crystal	space group	theory	me* [m_e]
NiCu2Cd6P6O24	P21/c	ML-r2SCAN	25.6
HgPb4F10	R-3m	ML-r2SCAN	1.47
CdPtBr4	C2/m	ML-r²SCAN+rVV10	0.92
(H3O)2HfCl6	C2/c	ML-r²SCAN+rVV10	6.8
U2ZnSrO8	R-3m	ML-r2SCAN	8.5
AlMg2NaS4	Pmn21	ML-r²SCAN+rVV10	0.30
ZrSc3Li3S8	R-3m	ML-r2SCAN	0.67
MnCs3Cl6	I4/mmm	ML-r²SCAN+rVV10	3.4
LiY3SiS7	Pmc21	ML-r²SCAN+rVV10	0.91
La2CN2S2	C2/m	ML-r2SCAN	1.25
Cs2Fe2O9Nb2	P-1	ML-r2SCAN	28
strontium pyrotantalate	Cmcm	ML-r2SCAN	0.90
InScNa2S4	R-3m	ML-r2SCAN	0.72
C5H5CuN4	Pca21	ML-r²SCAN+rVV10	4.4
Mn2CaO4	P21/m	ML-r²SCAN+U	1.98
KRb4CsSb2	P-6m2	ML-r²SCAN+rVV10	0.173
Li4Sc3Ge3Sb3Te6Mo2	C2/c	ML-r²SCAN+rVV10	0.44
C26H31La3Se6	P1	ML-r²SCAN+rVV10	9.2
V2ZnNaKO7	P21/c	ML-r2SCAN	11.3
SrCdSe2O6	P21/c	ML-r²SCAN+U	2.59
NaOH·4H2O	P212121	ML-r²SCAN+rVV10	0.55
Mg2Sr2Ba2Sb2AsP	Cmc21	ML-r²SCAN+rVV10	0.37
IrBiKO6	P312	ML-r2SCAN	3.0
Cu3Rb5I2Cl6	Cmcm	ML-r²SCAN+rVV10	0.42
BeCoO2	R-3m	ML-r²SCAN+U	10.1
Tl3ScO3	C2/m	ML-r2SCAN	0.42
Mo3Zn2Na2O12	P1	ML-r2SCAN	9.1
Cs3Tl8Te2OF3	P-1	ML-r²SCAN+rVV10	0.44
HgAgCu3GeS5	P-1	ML-r2SCAN	0.135
C16H10ClNO2	P-1	ML-r²SCAN+rVV10	6.7
boron diselenide	Pnma	ML-r2SCAN	0.75
C8H4F4N2O	P-1	ML-r²SCAN+rVV10	5.5